Surrogate-model predictions

surrogate r2SCAN gives substitutional C on the O sublattice diffusing with a O vacancy, q = +2 in ZnO (P63mc) (wurtzite) an activation energy for migration of 1.65 eV.
ML-estimated r2SCAN predicts that Sb migration by the interstitial mechanism in ZnS (F-43m) (zinc-blende, charge +1) has a long-range migration barrier of 0.71 eV.